1. Zr3Cu4Sn6 in I4/mmm, Zr and Cu on each other's sites, charge: 0: ML-r2SCAN meta-GGA energy to exchange two nearby atoms 2.0 eV
2. RbNbS2 in I41/a: ML-HSE06 hybrid DFT electronic permittivity 7.6
3. glassy Hf–Y–O (26.4 at.% Hf, 8.3 at.% Y and 65.3 at.% O): ML-r2SCAN meta-GGA (remark: a learned potential made the glass) static dielectric constant 19
4. amorphous Sb28As28S44: ML-r2SCAN with HSE06's shift (remark: a learned potential made the glass; this method failed a lab check) estimated Tauc gap 1.3 eV
5. glassy GaSiS (atomic ratio Ga:Si:S = 17:9:74): ML-r2SCAN+D3 (remark: a learned potential made the glass) estimated gap without tail states 2.0 eV
6. BiAl0.75Sc0.25O3/K0.5Na0.5TaO3 on SrTiO3(001): an ML model of a dielectric-dependent hybrid+SOC (remark: this method failed a lab check) electron barrier from the first layer into the second 0.2 eV
7. interface between Sb (0001) and SnO2 (101): ML-r2SCAN+rVV10 (remark: this method failed a lab check) work of separation 0.6 J/m²
8. glassy P–La–O (27.7 at.% P, 1.2 at.% La and 71.1 at.% O): ML-r2SCAN meta-GGA (remark: a learned potential made the glass) static dielectric constant 5.6